Estimates, from a fitted model

Columns: ML-estimated bulk modulus B [GPa]; ML-estimated heat conductivity [W/(m K)]; ML-estimated volume per atom [Å³]; ML-estimated highest optical phonon frequency [cm⁻¹]; ML-estimated heat of formation [eV atom⁻¹]
Sr3H3RhBr3Cl3 = 28.0 0.9 23 1273 -1.81
InSi<sub>2</sub>HSe<sub>6</sub> = 23.6 1.1 24 1219 -0.51
Yb3YScAs3O15 = 134 3.6 12.7 923 -2.90
tetragonal Y<sub>2</sub>MnO<sub>4</sub> (space group I4/mmm) = 144 4.4 13.7 637 -3.39
In4Nd2O9 = 160 5.4 13.8 641 -2.54
YCu<sub>3.7</sub>Ga<sub>8.3</sub> = 98 29 15.6 261 -0.28
barium zirconium selenide (BaZrSe<sub>3</sub>) = 61 0.79 28 258 -1.89
Gd24Si136 = 96 6.2 19.3 486 -0.20
cubic Rb(FeAs<sub>3</sub>)<sub>4</sub> (space group Im-3) = 108 3.1 17.8 326 -0.25
BeIn<sub>2</sub>Se<sub>4</sub> = 42.1 2.6 25 473 -0.72
Mn<sub>3</sub>NiS = 95 5.8 13.6 383 -0.41
In2WO6 = 184 10 12.1 861 -2.04
DyPr<sub>2</sub>Ge<sub>2</sub> = 66 3.9 26 193 -0.90
FePdIn6 = 73 6.9 22 215 -0.19
WB2O6 (space group C2) = 39.0 7.0 11.8 1455 -2.36
Ag<sub>3</sub>AuF<sub>6</sub> = 46.1 0.64 14.9 523 -1.13
TmAl<sub>2</sub>O<sub>4</sub> = 191 7.4 10.5 862 -3.63
SrPd3S4 = 98 2.6 19.0 358 -0.89
Ti<sub>0.99</sub>Ru<sub>0.01</sub>S<sub>2</sub> = 45.2 5.8 19.2 370 -1.43
Mn<sub>0.2</sub>O<sub>2</sub>Sb<sub>0.8</sub> = 122 5.0 12.1 804 -1.65
Na(NiAs<sub>3</sub>)<sub>4</sub> = 93 9 17.9 288 -0.23
TaSi<sub>0.594</sub>Sb<sub>0.396</sub> = 178 16 17.3 426 -0.46
AuZr = 141 37 19.6 178 -0.59
MgFeAsCl = 51 3.4 19.3 353 -0.92
I2O7 = 28.2 5.6 14.4 910 -0.14
Cu<sub>1.8</sub>Ni<sub>1.2</sub>N<sub>0.98</sub>O<sub>0.05</sub> = 155 13 10.9 638 0.07
LuSnAu<sub>2</sub> = 110 27 20 145 -0.67
LuScS3 = 74 2.0 21 354 -2.23
SmCo4P12 = 154 7.7 14.1 481 -0.59
BaMg<sub>2</sub>Zn<sub>6</sub>As<sub>2</sub>O<sub>14</sub> = 100 2.4 12.6 870 -2.12
Li<sub>7</sub>B<sub>3</sub>H<sub>16</sub> = 16.8 3.2 8.8 2458 -0.34
La<sub>0.06</sub>Ca<sub>0.94</sub>MnO<sub>3</sub> = 178 3.0 10.5 726 -2.60